Formula  Functional  Remark  Estimated Tauc gap [eV]
melt-quenched amorphous SiO2-SrO-Al2O3-B2O3 (molar ratio 71:21.5:5.4:2.2)  ML-r2SCAN with HSE06's shift  a learned potential made the glass; this method failed a lab check  6.61
melt-quenched amorphous SiO2-CaO (molar ratio 65:35)  ML-r2SCAN with HSE06's shift  a learned potential made the glass; this method failed a lab check  6.53
melt-quenched amorphous Ta2O5-Ga2O3-Bi2O3 (molar ratio 57:33:10)  ML-r2SCAN with HSE06's shift  a learned potential made the glass; this method failed a lab check  4.62
amorphous Sb20In14Te66  ML-r2SCAN with HSE06's shift  a learned potential made the glass; this method failed a lab check  0.72
melt-quenched amorphous ScO0.66N0.56  ML-r2SCAN with HSE06's shift  a learned potential made the glass; this method failed a lab check  3.27
melt-quenched amorphous Ta2O5-TiO2-Nb2O5 (molar ratio 46:38.7:15.3)  ML-r2SCAN with HSE06's shift  a learned potential made the glass; this method failed a lab check  4.29
amorphous B58Hf30K6Ge6 oxide  ML-r2SCAN with HSE06's shift  a learned potential made the glass; this method failed a lab check  6.12
melt-quenched amorphous Se49Ga26Te19As6  ML-r2SCAN with HSE06's shift  a learned potential made the glass; this method failed a lab check  1.13
amorphous Hf58Y42 oxynitride with 28% N  ML-r2SCAN with HSE06's shift  a learned potential made the glass; this method failed a lab check  3.68
melt-quenched amorphous Si0.84Sr0.12Ba0.04O1.45N0.26  ML-r2SCAN with HSE06's shift  a learned potential made the glass; this method failed a lab check  5.78
amorphous Sr88Sn12 oxynitride with 59% N  ML-r2SCAN with HSE06's shift  a learned potential made the glass; this method failed a lab check  2.19
melt-quenched amorphous Al0.64Si0.23Y0.13O0.79N0.55  ML-r2SCAN with HSE06's shift  a learned potential made the glass; this method failed a lab check  4.67
melt-quenched amorphous SiO2-B2O3-Al2O3 (molar ratio 63:20.5:16.4)  ML-r2SCAN with HSE06's shift  a learned potential made the glass; this method failed a lab check  7.15
amorphous Zr52Co28Mg20 oxide  ML-r2SCAN with HSE06's shift  a learned potential made the glass; this method failed a lab check  4.38
melt-quenched amorphous SiO2-Al2O3-TiO2 (molar ratio 51.5:17:31.6)  ML-r2SCAN with HSE06's shift  a learned potential made the glass; this method failed a lab check  4.51
melt-quenched amorphous SiO2-SnO2-ZrO2 (molar ratio 59:28:13)  ML-r2SCAN with HSE06's shift  a learned potential made the glass; this method failed a lab check  4.58
amorphous La59B41 oxide  ML-r2SCAN with HSE06's shift  a learned potential made the glass; this method failed a lab check  5.80
melt-quenched amorphous As58Si24Y18  ML-r2SCAN with HSE06's shift  a learned potential made the glass; this method failed a lab check  1.76
melt-quenched amorphous Te88Al12  ML-r2SCAN with HSE06's shift  a learned potential made the glass; this method failed a lab check  0.61
amorphous Ta65Sc35 oxide  ML-r2SCAN with HSE06's shift  a learned potential made the glass; this method failed a lab check  4.80
amorphous In48Zn36Si11Ge5 oxide  ML-r2SCAN with HSE06's shift  a learned potential made the glass; this method failed a lab check  2.40
amorphous As29Ga34Te37  ML-r2SCAN with HSE06's shift  a learned potential made the glass; this method failed a lab check  0.92
amorphous Ti68Al32 oxide  ML-r2SCAN with HSE06's shift  a learned potential made the glass; this method failed a lab check  4.10
amorphous In8Ge10Te82  ML-r2SCAN with HSE06's shift  a learned potential made the glass; this method failed a lab check  0.60